The numbers that follow are not calculations or measurements: all are machine-learned estimates of what the specified method would give. Some random noise has been added.

For an interstitial Au atom located at the Si(110)/NiGe boundary (remark: an idealized interface), the solute segregation energy (energy with the dopant at its preferred interface site less that with it in the semiconductor) at the estimated r2SCAN level of theory is about -2.5 eV.
This section concerns the W(110)/fluorite-type ThO2(111) interface after the addition of Zr at 9.2 atoms per nm² (remark: not checked against measurements), whose relaxed work of separation (cost per unit area of detaching the film, with the impurity on the more favourable face) in estimated r2SCAN is 1.38 J/m2.
Estimated r2SCAN | Mg on the Si sublattice at the interface of Si(001) with an overlayer of YIr (remark: an idealized interface) | interface segregation energy | -3.19 eV
Checked the estimated r2SCAN dopant segregation energy (positive if the dopant prefers the semiconductor interior to every interface site) for a single Mo interstitial at the interface that SiGe(110) forms with Cu (fcc) (remark: an idealized interface) and got about -1.8 eV.
In this work, the binding energy (neutral pair relative to its separate neutral parts, positive if bound) for C at a site normally held by O next to a single Bi atom replacing O in cuprite Cu2O at the estimated HSE06 level is 0.5 eV.
Based on estimated HSE06, the binding energy (cost of moving the two defects far apart, all species neutral) for the Cr interstitial and the C_i defect on neighbouring sites in WSe2 (P63/mmc) is estimated at about 0.54 eV.
Estimated r2SCAN predicts the segregation energy for an interstitial O atom at the interface between W and Ge(001) (remark: an idealized interface) to be about -0.3 eV.
Next is a single Ru atom replacing Sn as a nearest neighbour of S substituting for O in rutile SnO2, where estimated HSE06 puts the neutral complex binding energy at about 1.4 eV.
The estimated r2SCAN value of the segregation energy (minimum dopant energy over interface sites minus its energy within the semiconductor) for one Mn atom in an interstitial position at the interface that Ge(110) forms with NbSi2 (remark: an idealized interface) is -3.2 eV.
We report the estimated r2SCAN+rVV10 relaxed separation work for the Ru(0001)/Ti-ended tetragonal perovskite-type PbTiO3(100) boundary decorated with Cr impurities at 2.3e14 cm⁻² (remark: this method failed a lab check: a work of adhesion's change between two substrates) as 1.83 J/m2.
The entry for Si (Fd-3m) containing a single Zr interstitial and interstitial Au as nearest neighbours (remark: all defects neutral) records the estimated HSE06 defect-defect binding energy as about 1.8 eV.
[estimated r2SCAN] The relaxed work of adhesion for the Mo(110)/Y2O3(110) (bixbyite structure) junction incorporating N at a dose of 7.6e14 cm^-2 (remark: not checked against measurements) is 1.18 J/m².
With the estimated HSE06 functional, the trapping energy (energy released when the neutral cluster binds one more neutral interstitial) for the Ni_i defect trapped by a vacancy whose nearest neighbours include one Bi in germanium works out to 2.7 eV.
Entry for Ge containing one Mo atom in an interstitial position attached to a vacancy decorated with two P on adjacent substitutional sites: estimated HSE06 trap binding energy (last interstitial only, all species neutral, positive if trapped) = about 3.32 eV.
Within the estimated r2SCAN+rVV10 approximation, the impurity-modified work of separation for Re(0001) on Ta-ended CuAl2-type Ta2B(001) with a sheet density of 1.3e15 Cl atoms per cm² between them (remark: this method has passed no lab check, and failed one on pairs that react) takes the value 1.3 J/m².
At the estimated HSE06 level, the pair binding strength (energy by which the neutral pair lies below its separate neutral constituents) for a defect pair in ZnO (P63mc) with S at a site normally held by O next to substitutional Au on the Zn site is 0.88 eV.
The estimated r2SCAN+rVV10 data give the film-substrate work of separation (including relaxation, with the impurity remaining on the surface where it is more stable) for the Pd(111)/Pt-ended delafossite-type PtCoO2(0001) stack with O impurities at 6.3e14 cm⁻² between the layers (remark: this method has passed no lab check, and failed one on pairs that react) as about 3.27 J/m2.
